# Machine-learning estimates (not calculations)

With ML-r²SCAN, we obtain for trigonal TiCo4C4(0001) in P-3m1, #164 a work function of 4.79 eV. Calculations on CsAmCl3 in P4/mbm with ML-r2SCAN+rVV10 yield a ΔH_f of -2.48 eV per atom. Calculations on monoclinic FrAlO2 in C2/c, #15 with ML-r2SCAN+rVV10 yield a valence-band hole effective mass of 4.3 m_0. Calculations on rhombohedral LiLa2CuSeS2 in R-3m, #166 with ML-r²SCAN yield a ΔH_f of -1.82 eV per atom. Calculations on Ag(111)/Ti-ended Ti2GaC(0001) with ML-r2SCAN+rVV10 (remark: this method failed a lab check) yield an ideal work of separation of 3.31 J/m^2. Calculations on In and Ag on each other's sites in LaAg2In2 in I4/mmm (charge: 0) with ML-r²SCAN yield a defect formation energy E_form of a closely spaced antisite pair of 0.21 eV. With ML-r²SCAN, we obtain for orthorhombic Ba2Ag5Ga4 in Fmmm, #69 a bulk modulus B_0 of 56 GPa. Calculations on the neutral thorium vacancy in tetragonal Th2Ir2In in P4/mbm, #127 (Th-rich conditions) with ML-r²SCAN yield a defect formation energy of 3.72 eV. With ML-r²SCAN, we obtain for amorphous Al58Ti28Hf7Ta7 oxide (remark: a learned potential made the glass) a static relative permittivity ε_r of 14.6. With ML-r2SCAN+rVV10 with HSE06 band edges, we obtain for the α-Ti3AlC2(0001)/tetragonal Cu2ZnGeSe4(103) interface (remark: this method failed a lab check) an E_c − E_F at the interface of 0.16 eV. With ML-r2SCAN+rVV10, we obtain for Os(0001) on NiGe(210) (MnP structure) (remark: this method failed a lab check) an ideal work of separation of 3.34 J/m^2. With ML-r²SCAN, we obtain for tetragonal Na2Si3Os3O14 in I-4, #82 a ΔH_f of -1.93 eV per atom.